Crystal  Symmetry  Case  Theory  Remark  Result
tin monosulfide (SnS)  Cmcm, No. 63  Cd at an interstitial site  an ML model of the study of a defect (r²SCAN+rVV10, against HSE06's band edges)  further charges may be stable  defect's formation energy in mid-gap, under the growth that favours it 1.83 eV
Ba5MgO6  C2/m, No. 12  native Ba interstitial, under the most favorable growth conditions for the defect  ML-r²SCAN with HSE06 band edges  further charges may be stable  formation energy with Fermi level in mid gap 2.09 eV
AlN  P63mc  Si on Al's site, in the growth that favours it most  ML-r²SCAN with HSE06 band edges  further charges may be stable  formation energy with Fermi level in mid gap -0.46 eV
Bi6CdO7(VO4)2  C2, No. 5  Ac dopant on a Cd site, under the most favorable growth conditions for the defect  ML-r²SCAN with HSE06 band edges  further charges may be stable  formation energy with Fermi level in mid gap -0.04 eV